crystal  theory  remark  CBO (Y₀.₅Bi₀.₅ScO₃ relative to PbTiO₃) [eV]
PbTiO3/Y0.5Bi0.5ScO3 on SrZr0.25Hf0.75O3(001)  an ML model of a dielectric-dependent hybrid + spin-orbit coupling  this method failed a lab check  1.53